Crystal & Symmetry & System & Theory & Remark & Result \\
\hline
wurtz-stannite Ag2CdSiS4 & - & - & ML-r²SCAN & - & electronic dielectric permittivity ε_el (r2SCAN meta-GGA) 5.78 \\
film of Ca(111) on GeO2(110) (rutile structure) & - & - & ML-r2SCAN+rVV10 & this method failed a lab check & ideal work of separation (W_sep) 2.97 J m-2 \\
Ir2CuAl(110) surface & No. 123 & - & ML-RPBE & - & energy of hydrogen adsorption with the revised Perdew–Burke–Ernzerhof (RPBE) functional -0.57 eV \\
β-AlGaO3/β-In0.5Al1.5O3 heterojunction, pseudomorphic on β-Al0.5Ga1.5O3(001) & - & - & an ML model of a dielectric-dependent hybrid+SOC & this method failed a lab check & conduction band step from the first layer to the second layer -0.15 eV \\
Be0.9In0.1O1.05 on GaN & - & - & ML-r2SCAN with hybrid band edges & a learned potential made the glass; this method failed a lab check & ΔE_c (insulator relative to the semiconductor) 1.50 eV \\
KCdB3O6 & No. 15 & - & ML-r2SCANh & without LO-TO splitting & ω_max(Γ) 1536 1/cm \\
RbNa2CuO2 & No. 107 & - & ML-r²SCAN & - & hole effective mass 5.4 m₀ \\
R-3m NaScO2(0001) on R-3m BaSiF6(10-10), fit 2 & - & - & ML-r2SCAN+rVV10 & this method failed a lab check & separation work 0.55 J m-2 \\
orthorhombic Bi2O2S(011) deposited on trigonal ZrS2(0001) & - & - & ML-r2SCAN+rVV10 & this method failed a lab check & separation work 0.28 J m-2 \\
amorphous Si66Fe22B12 oxynitride with 38% N & - & - & ML-r2SCAN+rVV10 & a learned potential made the glass & E_form -1.98 eV atom⁻¹ \\
AgBi2HoS5 & Cmc21 & - & ML-HSE06 & 4f levels left out & estimated electronic band gap 1.70 eV \\
InAlN2 & I-42d & interstitial N & ML-HSE06 & further charges may be stable & ε(0/-1) − E_v 2.46 eV \\
Hf8Co2N & No. 12 & - & ML-r²SCAN & - & G-modulus 67 GPa \\
Y3NiHfN5 & No. 8 & - & ML-r²SCAN & - & lattice contribution to the thermal conductivity at 300 K (directional average, single isotope per element, r2SCAN + BTE) 6.4 W/(m·K) \\
PTO (PbTiO3) & No. 87 & point defect F_O & ML-r2SCAN with HSE06 band edges & further charges may be stable & ε(+1/0) − E_v 2.96 eV \\
LaCo3B2 & No. 191 & - & ML-r²SCAN & - & enthalpy of formation -0.23 eV atom⁻¹ \\
Ca(001) on AlF3(11−20) (rhombohedral trifluoride structure) & - & - & ML-r2SCAN+rVV10 & this method failed a lab check & ideal work of separation (W_sep) 1.09 J m-2 \\
monolayer ZrNCl on an Ag(111) electrode & - & - & ML-r2SCAN+rVV10 with HSE06 band edges & this method failed a lab check & Φ_Bn 0.12 eV \\
UPt5Cd2 & P4/mmm & U migration by the vacancy mechanism, path: the easiest & ML-r2SCAN on a learned potential's paths & - & E_mig 2.66 eV \\
a-Y-Al-Si-Ta-O (cation ratio Y:Al:Si:Ta = 44:39:11:6) & - & - & ML-r²SCAN & a learned potential made the glass & estimated E_g (with band tails) 4.30 eV \\
In2TeSe & No. 141 & - & ML-r2SCAN+rVV10 & - & enthalpy of formation -0.46 eV atom⁻¹ \\
PbZnN2 & No. 122 & neutral point defect V_Zn, under zinc-rich conditions & ML-r2SCAN+rVV10 & - & formation energy E_f 3.83 eV \\
3C-SiC(001)–CaSi interface & - & - & ML-r2SCAN with HSE06 band edges & this method failed a lab check & Φ_Bn 0.37 eV \\
VMo & No. 221 & - & ML-r²SCAN & - & plasma frequency 8.09 eV \\
monolayer Bi2Se3 on a Cu(110) electrode & - & - & ML-r2SCAN+rVV10 & - & ideal work of separation (unrelaxed) 1.64 J m-2 \\
KZn2 & No. 194 & - & ML-r²SCAN & - & G-modulus 13.3 GPa \\
Cs3KAs2O5 & Cm & As migration by the vacancy mechanism, charge: 3, path: the easiest & ML-r2SCAN on a learned potential's paths & - & E_mig 1.09 eV \\
RbNiPdF6 & No. 5 & - & ML-r2SCAN+U & - & electron effective mass 21.1 m₀ \\
amorphous Hf2La2O7 on Si & - & - & ML-r2SCAN with hybrid band edges & a learned potential made the glass; this method failed a lab check & ΔE_c (insulator relative to the semiconductor) 1.79 eV \\
GaAs/In0.1875Al0.75Ga0.0625As on InAs(001) & - & - & ML-HSE06+SOC & this method failed a lab check & valence band step from the second layer to the first layer 0.46 eV \\
SrAgSbTe3 & No. 11 & - & ML-r2SCAN+rVV10 & - & enthalpy of formation -0.71 eV atom⁻¹ \\
Ni2Ag4Bi2Pd & No. 26 & - & ML-r²SCAN & - & intrinsic resistivity at 300 K 21.2 uOhm cm \\